## melt-quenched amorphous Te₈₁Sb₁₉
an ML model of a learned potential results
density: 6.07 g/cm³